At the ML-r²SCAN+rVV10 level, Ta<sub>0.58</sub>Si<sub>0.42</sub> glass (remark: a learned potential made the glass) shows a mass per unit volume of 12.04 g cm⁻³. At the ML-r²SCAN+rVV10 level, lanthanum zirconium magnesium titanium oxynitride glass (Zr/(La+Zr+Mg+Ti) = 0.27, Mg/(La+Zr+Mg+Ti) = 0.22, Ti/(La+Zr+Mg+Ti) = 0.12, N/(N+O) = 0.34) (remark: a learned potential made the glass) shows a mass per unit volume of 5.31 g cm⁻³. At the ML-r²SCAN+rVV10 level, amorphous Hf77Zn23 oxynitride with 50% N (remark: a learned potential made the glass) shows a mass per unit volume of 9.38 g cm⁻³. At the ML-r²SCAN+rVV10 level, amorphous 85.1TiO₂-9.8La₂O₃-5.2B₂O₃ (mol%) (remark: a learned potential made the glass) shows a mass per unit volume of 4.35 g cm⁻³.